Ir6Sc5Ti (Immm, orthorhombic) by ML-r2SCAN -> predicted band gap 0.0 eV
LaNi3 contact to ZnO(0001) by ML-r2SCAN with HSE06 band edges (remark: this method failed a lab check) -> electron barrier -0.5 eV
Mg3SSe2 (Immm, orthorhombic), (103) surface plane by ML-r2SCAN+rVV10 -> ionization energy 5.5 eV
Co2Si(001) (Pnma) on a SrS2(001) (I4/mcm) substrate by ML-r2SCAN+rVV10 (remark: this method failed a lab check) -> work of separation 2.5 J/m²
Ca6AgSn6Pt (Pca21) by ML-r2SCAN -> bulk modulus 48 GPa
F6Ir3O6RbSe2 (P-3m1, trigonal) by ML-r2SCAN+U (remark: without LO-TO splitting) -> highest zone-center phonon 863 cm⁻¹
Pt14RhSn14Y10 (P4/nmm, tetragonal) by ML-r2SCAN -> plasma frequency 3.5 eV
4H-SiC covered by amorphous Sn0.9Al0.1O1.95 by ML-r2SCAN with hybrid band edges (remark: a learned potential made the glass; this method failed a lab check) -> electron barrier -1.8 eV